A fitted model's guesses for known or invented materials (not first-principles results):

Compound & Functional & Remark & Φ$_{Bn}$ [eV] \\
\hline
body-centered cubic Nb(100)/orthorhombic Au$_2$O$_3$(010) stack & ML-r2SCAN+rVV10 with HSE06 band edges & this method failed a lab check & 1.18 \\
Fm-3m NbC(100) on Cmc21 Ca3Ti2O7(100) & ML-r2SCAN+rVV10 with HSE06 band edges & this method failed a lab check & 0.47 \\
Fm-3m Pt(110) on P42/mnm MgTa2O6(100) & ML-r2SCAN+rVV10 with HSE06 band edges & this method failed a lab check & 1.45 \\
CsCl-type PrMg(110)/cubic SrN$_2$O$_6$(110) stack, coincidence cell 2 & ML-r2SCAN+rVV10 with HSE06 band edges & this method failed a lab check; 4f levels left out & 0.66 \\
Fm-3m Ir(111) on Pnnm OsP2(101) & ML-r2SCAN+rVV10 with HSE06 band edges & this method failed a lab check & 0.66 \\
hexagonal TiB$_2$(10-12)/monoclinic Sr$_2$B$_2$O$_5$(001) stack & ML-r2SCAN+rVV10 with HSE06 band edges & this method failed a lab check & 1.36 \\
Im-3m Nb(110) on Pnma GeSe(100) & ML-r2SCAN+rVV10 with HSE06 band edges & this method failed a lab check & 0.41 \\
rhombohedral NiS(10-11)/orthorhombic NdRhO$_3$(011) stack & ML-r2SCAN+rVV10 with HSE06 band edges & this method failed a lab check; 4f levels left out & 1.25 \\